1. Hf in P6/mmm, W in dilute solid solution: ML-DFT-r2SCAN heat of solution from its element 1.28 eV